At the ML-r²SCAN level, trigonal RuIn2O6 [P321, #150] shows a lowest bare plasma energy over all polarisations of 0.67 eV.
At the ML-r²SCAN level, rhombohedral Ti2HfC2 [R-3m, #166] shows a lowest bare plasma energy over all polarisations of 2.88 eV.
At the ML-r²SCAN level, tetragonal La3Zn15B2PdRu3 [P4/mmm, #123] shows a lowest bare plasma energy over all polarisations of 2.17 eV.
According to ML-r²SCAN, tetragonal CrMo4Ti3 [P4/mmm, #123] has a lowest bare plasma energy over all polarisations of 4.53 eV.
At the ML-r²SCAN level, tetragonal Ga4Ir3Cd [P4/mmm, #123] shows a lowest bare plasma energy over all polarisations of 4.38 eV.
According to ML-r²SCAN, PtSb5Au6 [Immm] has a lowest bare plasma energy over all polarisations of 6.35 eV.
According to ML-r²SCAN, tetragonal CuY2N2 [I4/mmm, #139] has a lowest bare plasma energy over all polarisations of 3.19 eV.
At the ML-r²SCAN level, Zr2Hg3 [I4/mmm] shows a lowest bare plasma energy over all polarisations of 3.17 eV.
According to ML-r²SCAN, CaLa4MgZn32 [C2/c] has a lowest bare plasma energy over all polarisations of 3.31 eV.
According to ML-r²SCAN, orthorhombic Au2CaGe [Pnma, #62] has a lowest bare plasma energy over all polarisations of 3.04 eV.
According to ML-r²SCAN, orthorhombic Co5Fe [Amm2, #38] has a lowest bare plasma energy over all polarisations of 6.63 eV.
At the ML-r²SCAN level, tetragonal Sn6Co4Th [I-42m, #121] shows a lowest bare plasma energy over all polarisations of 2.17 eV.